Estimates for ideal, clean interfaces

monoclinic tantalum ditelluride (201̄)/orthorhombic Ir₂Si (001) junction; ML-predicted r²SCAN+rVV10; separation work 1.19 J/m2
Pm-3m SrHg(111) on C2/c SrGa4O7(100); ML-predicted r²SCAN+rVV10 (remark: this method failed a lab check: work of separation); separation work 2.92 J/m2
P4/nmm ZrS(001) on P63/mmc Re(0001); ML-predicted r²SCAN+rVV10; separation work 2.23 J/m2
I4/mmm WSi2(101) on I4/mmm ZrH2(101); ML-predicted r²SCAN+rVV10; separation work 2.69 J/m2
cubic Ir₃Ge₇ (100)/tetragonal SmSF (001) junction; ML-predicted r²SCAN+rVV10 (remark: this method failed a lab check: work of separation); separation work 0.99 J/m2
hexagonal Ta₅N₆ (0001)/cubic HfRu (111) junction; ML-predicted r²SCAN+rVV10; separation work 3.57 J/m2
α-V₃S (110)/cubic boron phosphide (100) junction; ML-predicted r²SCAN+rVV10 (remark: this method failed a lab check: work of separation); separation work 3.59 J/m2
interface between indium (101) and zinc gallate (001); ML-predicted r²SCAN+rVV10 (remark: this method failed a lab check: a work of adhesion's change between two substrates); ideal work of separation (W_sep) 0.93 J/m2